# Surrogate-model predictions for real and hypothetical materials

amorphous Si0.66Y0.28Nb0.06O0.756N0.756; ML-r2SCAN+rVV10 (remark: a learned potential made the glass); density (d): 3.8 g/cm^3
amorphous W51Ti38Ba11 (at.%); ML-r²SCAN (remark: a learned potential made the glass); density (d): 10.6 g/cm^3